Machine-learned estimates follow: all values approximate what the named method would give, and none is a calculation or measurement. Some random noise has been added.

Going by surrogate HSE, the association energy for neutral pair from neutral constituents (positive means attraction) for C on As's site next to interstitial Mo in CuAu-I ordered InGaAs2 (P-4m2, an ordered alloy) should be 1.49 eV.
According to surrogate r²SCAN, the segregation energy for one Sc atom in an interstitial position located at the Ge(001)/YGa6 boundary (remark: an idealized interface) equals -1.7 eV.
The surrogate HSE value of the binding energy E_b (energy cost of separating the pair) for neutral defects for Fe on Al's site next to interstitial Cr in zinc-blende AlAs (F-43m) is 1.9 eV.
Surrogate HSE association energy for neutral defects (energy released on pairing) for the La-N pair (La_Ge–N_Ge) in zinc-blende Si₀.₅Ge₀.₅ (ordered alloy structure): about 2.47 eV.
Entry for the Pt_i defect at the interface that Si(110) forms with Er3Si5 (AlB2 type with ordered vacancies) (remark: an idealized interface): surrogate r²SCAN minimum segregation energy (interface minus semiconductor interior, at the most favourable site) = -3.5 eV.
Result for the W_i defect trapped by a vacant site bordered by two S in substitutional positions in diamond-cubic Ge (Fd-3m), surrogate HSE level, attachment energy (one extra neutral interstitial joining a neutral cluster, positive if bound): about 2.4 eV.
The surrogate r2SCAN+rVV10 result for the relaxed separation work (lower of the values for leaving the impurity on the film or on the substrate) of an interface holding S at a dose of 1.3e15 cm^-2 between Sn(100) and antifluorite-structured Li2O(111) (remark: this method failed a lab check: a work of adhesion's change between two substrates) is 0.3 J m⁻².
[surrogate HSE] The binding energy (> 0 is attractive) for neutral defects for a H substitutional on Si neighboring a Hf interstitial in zinc-blende SiGe (F-43m, an ordered alloy) is 3.04 eV.
